formula & theory & remark & Φ$_{Bn}$ [eV] \\
\hline
PtBi on GaN(0001) & ML-r2SCAN with HSE06 band edges & this method failed a lab check & 0.9 \\